Estimated by a model fitted to DFT

LiTaO3, diffusing Ar interstitials [0], rhombohedral by ML-estimated HSE06 => migration barrier 0.96 eV
Ir (Fm-3m), interstitial B diffusion, fcc by ML-predicted r2SCAN => energy barrier for diffusion (excluding formation) 1.68 eV
Y2O3 (Ia-3), migration of interstitial P, bixbyite, charge +1 by ML-predicted r2SCAN => energy barrier for diffusion (excluding formation) 1.59 eV
4H-SiC (P63mc), N_C substitutional defect in the first coordination shell of the Cl_Si substitutional defect by ML-predicted HSE06 (remark: shallow levels aren't counted) => +1/0 thermodynamic level (from VBM) 1.84 eV
zinc-blende BAs, N on the As sublattice with a single Si atom replacing As as its nearest neighbour by ML-predicted HSE06 => binding energy (positive if they attract) (between neutral defects) 0.12 eV
wurtzite AlN, La_Al-Al_i complex by ML-estimated HSE06 => complex binding energy, La_Al(0) + Al_i(+1) → La_Al–Al_i(+1) 0.56 eV
ZrO2, 0 state of Hf in interstitial configuration, monoclinic by ML-predicted HSE06 => hopping barrier for long-range diffusion 2.45 eV
La2O3, interstitial Cl in charge state +1, hexagonal by estimated HSE06 => migration barrier 1.25 eV
AlAs (F-43m), interstitial oxygen diffusion, zinc-blende, charge -2 by estimated r2SCAN => activation energy for migration 2.08 eV
Si2N2O (Cmc21), P migration by the interstitial mechanism, orthorhombic, charge +3 by ML-predicted r2SCAN => kinetic barrier to long-range diffusion 1.31 eV
Al2O3 (R-3c), Sb(i)^+1, corundum by ML-predicted r2SCAN => migration barrier 2.19 eV
α-quartz SiO2, B_Si-Ga_O pair by surrogate HSE06 => binding energy, neutral complex from neutral partners 4.72 eV
diamond, single Re atom replacing C with Be on the C sublattice as its nearest neighbour by ML-estimated HSE06 (remark: shallow levels aren't counted) => distance of the +1/0 level below the conduction band 2.52 eV
rock-salt MgO, fluorine in place of one oxygen atom beside substitutional carbon on the magnesium sublattice by ML-predicted HSE06 => complex binding energy, C_Mg(+2) + F_O(+1) → C_Mg–F_O(+3) 0.07 eV
silicon, 1NN complex of the Si interstitial with substitutional N on the Si site by estimated HSE06 => fixed-charge binding energy for N_Si(0) + Si_i(+1) → N_Si–Si_i(+1) 3.59 eV
wurtzite ZnO, Ti replacing a Zn atom beside a C_O substitution by estimated HSE06 => binding energy associated with C_O(+2) + Ti_Zn(+2) → C_O–Ti_Zn(+4) -1.27 eV
bulk 2H-MoS2, Al on the Mo sublattice next to a vacancy left by a missing Mo atom by surrogate HSE06 => binding energy of the -2 complex 0.88 eV
cubic InP (F-43m), As on In's site next to interstitial N by surrogate HSE06 => binding energy (Fermi level at mid-gap) 1.27 eV
WSe2, Ti_i^+1, bulk 2H by estimated r2SCAN => migration energy 1.63 eV
rutile TiO2, As on O's site next to As on Ti's site by ML-predicted HSE06 => binding energy in the neutral charge state 1.79 eV
β-Si3N4 (P63/m), V_N-V_N pair by surrogate HSE06 => charge-neutral pair binding energy 1.67 eV
fcc Ag, Sr substituting Ag and migrating via a Ag vacancy by ML-predicted r2SCAN => migration barrier 1.09 eV
β-Ga2O3, As in place of one O atom next to Ge substituting for Ga by ML-estimated HSE06 (remark: shallow levels aren't counted) => ε(+4/+2) − E_V 1.25 eV
baddeleyite-type HfO2, nearest-neighbor pair of interstitial K and N replacing an O atom by ML-predicted HSE06 (remark: shallow levels aren't counted) => ε(+5/+3) above the valence band maximum 1.19 eV